Estimated by a model fitted to DFT

When a Zr–Ta defect pair (Zr_La–Ta_La) in hexagonal lanthana in P-3m1, #164 is calculated with ML-estimated HSE (remark: shallow levels aren't counted), the transition level (-/3-) below Ec is 0.25 eV.
We ran estimated HSE on a Ta–Mg defect pair (Ta_Mo–Mg_Mo) in 2H-molybdenum disulphide in P6_3/mmc, #194 (remark: shallow levels aren't counted) and found that its double acceptor level (-/2-) below Ec is 0.67 eV.
We ran surrogate HSE on a K–Be defect pair (K_Zr–Be_Zr) in ordered Hf0.5Zr0.5O2 in Pc, #7 (ordered mixed crystal) (remark: shallow levels aren't counted) and found that its transition level (3-/5-) below Ec is 3.06 eV.
When a Na–Na defect pair (Na_i–Na_Si) in 4H-silicon carbide is calculated with estimated HSE (remark: shallow levels aren't counted), the acceptor level (0/-) below Ec is 2.08 eV.
We ran surrogate HSE on Ti on Be's site next to interstitial Cr in wurtzite BeO in P63mc (remark: shallow levels aren't counted) and found that its transition level (5+/4+) below Ec is 8.52 eV.
We ran estimated HSE on a P–Fe defect pair (P_O–Fe_Y) in cubic yttria (remark: shallow levels aren't counted) and found that its donor level (+/0) below Ec is 2.87 eV.
When Se on O's site next to Ta on Zr's site in monoclinic ZrO2 in P21/c is calculated with ML-HSE (remark: shallow levels aren't counted), the transition level (5+/3+) below Ec is 4.48 eV.
We ran surrogate HSE on an O–N defect pair (O_Si–N_Si) in diamond cubic silicon (remark: shallow levels aren't counted) and found that its donor level (+/0) below Ec is 0.21 eV.